amorphous SiO$_2$–HfO$_2$ dielectric stack incorporating a layer of Be–Ta–O with cation fractions of 75% Be and 25% Ta / ML-r²SCAN (remark: a learned potential made the glass; this method failed a lab check; the HfO2 is largely crystalline) / ΔV$_T$ 0.10 V
amorphous SiO$_2$–HfO$_2$ dielectric stack incorporating a layer of Rb–Zr–O with cation fractions of 50% Rb and 50% Zr / ML-r²SCAN (remark: a learned potential made the glass; this method failed a lab check; the HfO2 is largely crystalline) / ΔV$_T$ -1.15 V
amorphous SiO2/HfO2 with an oxide layer of 50% Dy and 50% Tl / ML-r²SCAN (remark: a learned potential made the glass; this method failed a lab check; the HfO2 is largely crystalline) / ΔV$_T$ -0.80 V
amorphous SiO$_2$–HfO$_2$ dielectric stack incorporating a layer of Dy–B–O with cation fractions of 75% Dy and 25% B / ML-r²SCAN (remark: a learned potential made the glass; this method failed a lab check; the HfO2 is largely crystalline) / ΔV$_T$ -0.31 V